Machine-learning estimates, not calculations

Calculations on interstitial vanadium diffusion in cubic Ca1 F2 (space group Fm-3m, cubic) (fluorite-type, q=+1) with ML-predicted HSE yield a migration barrier of 1.7 eV.
With ML-predicted HSE, we obtain for the (Ag_Si–Ge_Si) defect complex in Si (remark: shallow levels aren't counted) a transition level above valence band (+1/0) of 0.19 eV.
Calculations on Cu on Hf's site next to a vacancy of O in monoclinic HfO2 (space group P21/c) with ML-HSE yield a binding energy (positive if they attract) (between neutral defects) of 6.97 eV.
Calculations on vacancy-assisted diffusion of substitutional La on Zn sites in Se1 Zn1 (q=-1) with ML-HSE yield a migration barrier of 1.85 eV.
Calculations on F on O's site next to Y on Ga's site in InGaZnO4 (space group P2/m) (an ordered alloy) with surrogate HSE yield a binding energy (positive if they attract) (F_O(+1) + Y_Ga(0) → F_O–Y_Ga(+1)) of 0.25 eV.
With estimated r²SCAN, we obtain for vacancy-assisted diffusion of substitutional As on Mo sites in Mo a migration barrier of 1.54 eV.
With ML-predicted HSE, we obtain for the (Mn_Ga–Mo_Ga) defect complex in beta-Ga₂O₃ (space group C2/m, monoclinic) a binding energy (positive if they attract) (Mn_Ga(+1) + Mo_Ga(+2) → Mn_Ga–Mo_Ga(+3)) of -0.27 eV.
Calculations on S on N's site next to a vacancy of N in wurtzite GaN (space group P63mc) with surrogate HSE yield a binding energy (positive if they attract) (S_N(+1) + v_N(0) → S_N–v_N(+1)) of 0.42 eV.
Calculations on the (B_Si–Y_Si) defect complex in 4H-SiC with ML-HSE yield a binding energy (positive if they attract) (B_Si(0) + Y_Si(+1) → B_Si–Y_Si(+1)) of 1.21 eV.
With ML-r²SCAN, we obtain for interstitial Cr diffusion in Mg1 O1 (q=+2) a migration barrier of 0.72 eV.
Calculations on the (Ga_B–Ti_B) defect complex in cubic BAs (space group F-43m, cubic) with ML-estimated HSE yield a binding energy (positive if they attract) (Ga_B(0) + Ti_B(+1) → Ga_B–Ti_B(+1)) of 0.02 eV.
With estimated HSE, we obtain for S on Ge's site next to Sc on Ge's site in zinc-blende SiGe (space group F-43m) (an ordered alloy) (remark: shallow levels aren't counted) a transition level above valence band (+1/0) of 0.87 eV.
With surrogate HSE, we obtain for the (S_C–Feᵢ) defect complex in cubic C (space group Fd-3m, cubic) (remark: shallow levels aren't counted) a transition level above valence band (+2/+1) of 2 eV.
With ML-HSE, we obtain for the (Si_In–Crᵢ) defect complex in In1 P1 a binding energy (positive if they attract) (between neutral defects) of 0.2 eV.
Calculations on the (Coᵢ–Fᵢ) defect complex in rutile TiO₂ with ML-predicted HSE (remark: shallow levels aren't counted) yield a transition level below conduction band (+4/+3) of 3.03 eV.
With ML-estimated HSE, we obtain for the (Mg_Ga–Mg_Ga) defect complex in As1 Ga1 a binding energy (positive if they attract) (Fermi level at the conduction band's bottom) of -0.32 eV.